## triclinic C16H15NO2S (P-1), (001) surface plane
ML-r2SCAN+rVV10 results
specific surface energy: 0.10 J/m^2

## tetragonal Ti2Bi2O7 (P41), O vacancy (VO), optimal growth conditions for forming the defect
ML-r2SCAN+rVV10 with HSE06 band edges results
remark: further charges may be stable
formation energy (EF = Eg/2): 0.00 eV

## BaNdInO4 (P21/c)
ML-r2SCAN+U results
remark: without LO-TO splitting
maximum zone-center phonon frequency (no LO-TO splitting): 646 cm^-1

## PdBi2/single-layer h-BN junction
ML-r2SCAN+rVV10 results
unrelaxed work of separation W_sep: 0.27 J/m^2

## tetragonal Zn2Au2Sr (I4/mmm), (101) surface plane
ML-RPBE results
*CO adsorption energy ΔE from RPBE: -0.36 eV

## La12InGa5 (Immm)
ML-r²SCAN results
predicted electronic band gap: 0.00 eV

## β-Al2O3/β-Ga0.5Al1.5O3 interface (substrate: β-Al1.5Ga0.5O3(001))
an ML model of a dielectric-dependent hybrid with spin–orbit coupling results
remark: this method failed a lab check
conduction-band edge of the second layer above that of the first layer: -0.53 eV

## orthorhombic MnSc3Ge2 (Pnma), (201) surface plane
ML-r²SCAN results
E_vac − EF: 3.65 eV

## triclinic Sn5Cr4GeO18 (P-1)
ML-r2SCAN+U results
remark: without LO-TO splitting
maximum zone-center phonon frequency (no LO-TO splitting): 763 cm^-1

## orthorhombic CaZrTiPPd2 (Pnma)
ML-r²SCAN results
elastic shear modulus: 41.9 GPa

## tetragonal SmOF (P4/nmm), (100) surface plane, from the bulk band edges
ML-HSE results
remark: 4f levels left out
ionization potential (IP): 6.17 eV

## rhombohedral MgBi2Se4 (R-3m)
ML-r2SCAN+rVV10 results
bulk modulus B0: 36.5 GPa

## orthorhombic HfS3 (Cmcm), Se replacing S (SeS), optimal growth conditions for forming the defect
ML-r2SCAN+rVV10 with HSE06 band edges results
remark: further charges may be stable
formation energy (EF = Eg/2): 0.10 eV

## ZrOS(100)/cubic CuI(100) interface
ML-r2SCAN+rVV10 with HSE06 band edges results
valence-band edge of the film above that of the substrate: -1.68 eV

## AsP (P213)
ML-r²SCAN results
conduction-band effective mass: 0.60 m_e

## monoclinic Co2Rb5O4 (P21/c)
ML-HSE results
high-frequency dielectric constant ε∞: 3.13

## orthorhombic Mo2WTe6 (Cmcm)
ML-r²SCAN results
ε∞ (r2SCAN): 14.5

## Ga0.1875Al0.8125N/In0.1875Al0.4375Ga0.375N interface (substrate: GaN(0001))
ML-HSE06 with spin–orbit coupling results
remark: this method failed a lab check
conduction-band edge of the second layer above that of the first layer: -1.07 eV

## TaHf2N2 (R-3m)
ML-r²SCAN results
bulk modulus B0: 256 GPa

## VRh3–AlGaSb2(001) interface
ML-r2SCAN with HSE06 band edges results
remark: this method failed a lab check
ΦBn: 0.61 eV

## tetragonal AlZn2NiTe4 (I-4)
ML-HSE results
predicted electronic band gap: 1.18 eV

## orthorhombic Ra2SiS4 (Pnma), S-on-Si antisite (SSi)
ML-r2SCAN with HSE06 band edges results
remark: further charges may be stable
(0/-1) acceptor level above the valence band: 1.99 eV

## Al2Y3Pt4 (P21/c)
ML-r²SCAN results
plasma energy: 2.74 eV

## orthorhombic RuAl2O5 (Cmcm), Ru–Al exchange defect, charge: 0
ML-r²SCAN results
ΔE for site exchange of a nearby atom pair: 0.75 eV